Q: What does ML-r²SCAN+rVV10 with HSE06 band edges give for a film of CaCu5-type YCo5(11-21) on tetragonal CuInSe2(110) (remark: this method failed a lab check)?
A: The electron injection barrier is -0.14 eV.

Q: What does ML-r2SCAN give for SrEu6Am2I14Cl6 (P-1)?
A: The bulk modulus B is 17.8 GPa.

Task: estimate the ML-r²SCAN+rVV10 result for body-centered tetragonal Pa(101)/hexagonal AlN(11-20), fit 2 (remark: this method failed a lab check).
Answer: ideal work of separation 2.39 J/m2

Task: estimate the ML-HSE06+D3 result for LiZnAlS3 (P2/c).
Answer: predicted band gap 4.11 eV

Q: What does ML-r2SCAN give for a (100)-oriented BeNb2HfO8 surface (I-4m2)?
A: The ionization potential is 7.61 eV.

Task: estimate the ML-r²SCAN with HSE06 band edges result for the β-Ga2O3(100)/Mo2C interface (remark: this method failed a lab check).
Answer: electron injection barrier 0.36 eV

Task: estimate the ML-r²SCAN+rVV10 result for ordered Ba0.25Ca0.75Mg2Se3 (P1).
Answer: elastic shear modulus 24.1 GPa

Q: What does ML-r²SCAN+rVV10 give for Y2ScP (R-3m)?
A: The predicted band gap is 0.00 eV.